## amorphous Al61Hf39 oxide
ML-r²SCAN+rVV10 results
remark: a learned potential made the glass
dens.: 6.15 g cm⁻³

## amorphous Ga17Se63Te20
ML-r²SCAN+rVV10 results
remark: a learned potential made the glass
dens.: 4.80 g cm⁻³

## glassy Y$_2$O$_3$–CaO (57.5 mol% Y$_2$O$_3$, 42.5 mol% CaO)
ML-r²SCAN+rVV10 results
remark: a learned potential made the glass
dens.: 4.51 g cm⁻³

## glassy ZnO–MgO–Y$_2$O$_3$ (73.3 mol% ZnO, 22 mol% MgO, 4.7 mol% Y$_2$O$_3$)
ML-r²SCAN+rVV10 results
remark: a learned potential made the glass
dens.: 4.98 g cm⁻³

## melt-quenched amorphous Fe$_{60}$Co$_9$P$_{31}$ (at.%)
ML-r2SCAN results
remark: a learned potential made the glass
dens.: 6.91 g cm⁻³

## glassy Ta$_6$C$_{94}$ (at.%)
ML-r2SCAN results
remark: a learned potential made the glass
dens.: 5.45 g cm⁻³

## amorphous Si5Ge95
ML-r²SCAN+rVV10 results
remark: a learned potential made the glass
dens.: 5.29 g cm⁻³

## glassy Sb$_{21}$Se$_{23}$S$_{56}$ (at.%)
ML-r²SCAN+rVV10 results
remark: a learned potential made the glass
dens.: 3.66 g cm⁻³

## glassy Hf$_{0.86}$Si$_{0.14}$O$_{1.22}$N$_{0.52}$
ML-r²SCAN+rVV10 results
remark: a learned potential made the glass
dens.: 8.98 g cm⁻³

## amorphous Ge40As9Se51
ML-r²SCAN+rVV10 results
remark: a learned potential made the glass
dens.: 4.60 g cm⁻³

## amorphous N88La12 oxide
ML-r²SCAN+rVV10 results
remark: a learned potential made the glass
dens.: 3.70 g cm⁻³

## glassy Ga$_{13}$Ge$_{60}$Te$_{27}$ (at.%)
ML-r²SCAN+rVV10 results
remark: a learned potential made the glass
dens.: 5.38 g cm⁻³

## amorphous Si52Se33Te15
ML-r²SCAN+rVV10 results
remark: a learned potential made the glass
dens.: 3.46 g cm⁻³

## glassy Y$_2$O$_3$–SrO–P$_2$O$_5$ (37.1 mol% Y$_2$O$_3$, 57.1 mol% SrO, 5.7 mol% P$_2$O$_5$)
ML-r²SCAN+rVV10 results
remark: a learned potential made the glass
dens.: 4.66 g cm⁻³

## amorphous Ni74Ga17Zr9 oxide
ML-r²SCAN+rVV10 results
remark: a learned potential made the glass
dens.: 5.57 g cm⁻³

## glassy Ge$_{16}$Te$_{55}$Se$_{29}$ (at.%)
ML-r²SCAN+rVV10 results
remark: a learned potential made the glass
dens.: 5.09 g cm⁻³